# Estimates from a network trained on simulations for known or invented materials (not first-principles results)

1. tetragonal Sn5Sb6 (#129): ML-r²SCAN predicted bandgap energy 0.00 eV
2. SrLa2Ga3Cu5Pt2 (I-4m2): ML-r²SCAN predicted bandgap energy 0.00 eV
3. tetragonal Na3Gd2O6 (#81): ML-r²SCAN predicted bandgap energy 0.70 eV
4. triclinic La3Al3ZnCu2Au2 (#1): ML-r²SCAN predicted bandgap energy 0.00 eV